| Crystal | Symmetry | Functional | Elastic constant C12 [GPa] |
|---|---|---|---|
| rhombohedral Hf₂Sn₆Te₅S₁₆ | R3̄m | ML-r²SCAN+rVV10 | 27 |
| rhombohedral SrAuAl₄Si₂ | R3̄m | ML-DFT (r2SCAN) | 51 |
| orthorhombic Zn(HF₂)₂ | Fddd | ML-DFT (r2SCAN) | 32 |
| hexagonal V₄Ni₂Zn₃ | P6₃/mcm | ML-DFT (r2SCAN) | 108 |
| orthorhombic AlTa₄Nb₃ | Pmmm | ML-DFT (r2SCAN) | 153 |
| tetragonal MgHf₄Zn₃ | P4/mmm | ML-DFT (r2SCAN) | 77 |
| tetragonal BaCaSi₁₄N₂₀ | I4 | ML-DFT (r2SCAN) | 99 |
| orthorhombic Y₉Zr₃Cu₈Sn₄ | Pmmm | ML-DFT (r2SCAN) | 59 |
| hexagonal YCuFe₄ | P6̄m2 | ML-DFT (r2SCAN) | 83 |
| tetragonal K₆MgTe₄ | I4cm | ML-r²SCAN+rVV10 and r²SCAN | 11 |
| monoclinic Rb₃InTe₃ | P2₁/c | ML-r²SCAN+rVV10 | 10 |
| orthorhombic Y₂NiN | Cmcm | ML-DFT (r2SCAN) | 67 |
| orthorhombic NbV₆Ru₅ | Cmmm | ML-DFT (r2SCAN) | 168 |
| rhombohedral Zr₃Fe₈Si | R3m | ML-DFT (r2SCAN) | 95 |
| tetragonal Ti₄WRu₃ | P4/mmm | ML-DFT (r2SCAN) | 134 |